formula & space group & method & ideal PCE at 0.5 μm absorber thickness (direct transitions only) [%] \\
\hline
Ge3W4Se3S8 & No. 143 & ML-r2SCAN shifted to the HSE06 gap & 15 \\
Sr4NiO5 & I-4 & ML-r2SCAN+U shifted to the HSE06 gap & 0 \\
potassium aluminium tetrafluoride & No. 140 & ML-r2SCAN shifted to the HSE06 gap & 0 \\
AgInGeS4 & No. 74 & ML-r2SCAN shifted to the HSE06 gap & 27 \\
ZnMnTe2 & R3m & ML-r2SCAN shifted to the HSE06 gap & 10 \\
SnGe5F12 & No. 12 & ML-r2SCAN+rVV10 shifted to the HSE06 gap & 0 \\
Pa3Ga5Pb2Se15 (protactinium gallium lead selenide) & No. 11 & ML-r2SCAN+rVV10 shifted to the HSE06 gap & 23 \\
Rb3NbF7 (rubidium niobium fluoride) & No. 8 & ML-r2SCAN shifted to the HSE06 gap & 0 \\
Rb2TiY2Se6 (rubidium titanium yttrium selenide) & No. 12 & ML-r2SCAN+rVV10 shifted to the HSE06 gap & 21 \\
AlCd3Te2AsI4 & No. 9 & ML-r2SCAN shifted to the HSE06 gap & 16 \\
FrTlMgSe2 (francium thallium magnesium selenide) & No. 67 & ML-r2SCAN+rVV10 shifted to the HSE06 gap & 5 \\
RbMoTi4O12 & C2 & ML-r2SCAN+U shifted to the HSE06 gap & 11 \\
CuF5 (copper fluoride) & No. 62 & ML-r2SCAN+U+rVV10 shifted to the HSE06 gap & 11 \\
BaHfSi2O7 & No. 5 & ML-r2SCAN shifted to the HSE06 gap & 0 \\
Ba2CrO4 (barium chromium oxide) & No. 139 & ML-r2SCAN+U shifted to the HSE06 gap & 8 \\
MgAl2V3O11 (magnesium aluminum vanadium oxide) & No. 2 & ML-r2SCAN+U shifted to the HSE06 gap & 12 \\
VCeBr6 (vanadium cerium bromide) & No. 9 & ML-r2SCAN+rVV10 shifted to the HSE06 gap & 22 \\
La6H4N2O7U & No. 5 & ML-r2SCAN+rVV10 shifted to the HSE06 gap & 1 \\
C16H28Mg3N2O24 & No. 2 & ML-r2SCAN+rVV10 shifted to the HSE06 gap & 0 \\
LiCaMoF6 (lithium calcium molybdenum fluoride) & No. 163 & ML-r2SCAN+U shifted to the HSE06 gap & 0 \\
FrGaHP3O10 & C2 & ML-r2SCAN shifted to the HSE06 gap & 0 \\
Ag2MoOCl5 & No. 107 & ML-r2SCAN+U+rVV10 shifted to the HSE06 gap & 14 \\
LuAlH6 (lutetium aluminum hydride) & No. 166 & ML-r2SCAN shifted to the HSE06 gap & 0 \\
C6H8ZnN2O4S & No. 2 & ML-r2SCAN+rVV10 shifted to the HSE06 gap & 0 \\
K2MnClBr6 & No. 28 & ML-r2SCAN+U+rVV10 shifted to the HSE06 gap & 24 \\
Y2CoSiO6 & No. 14 & ML-r2SCAN+U shifted to the HSE06 gap & 0 \\
Gd3BiO7 (gadolinium bismuth oxide) & No. 2 & ML-r2SCAN shifted to the HSE06 gap & 4 \\
Ag2MoCl6 (silver molybdenum chloride) & No. 139 & ML-r2SCAN+U+rVV10 shifted to the HSE06 gap & 22 \\
Si16H12N2 & No. 14 & ML-r2SCAN+rVV10 shifted to the HSE06 gap & 15 \\
Ge22H32N2NiO10 & No. 1 & ML-r2SCAN+rVV10 shifted to the HSE06 gap & 6 \\
FeCr2O8(NbO2) & No. 198 & ML-r2SCAN+U+rVV10 shifted to the HSE06 gap & 2 \\
Ca2CeMnWO7 & Cmmm & ML-r2SCAN+U shifted to the HSE06 gap & 13 \\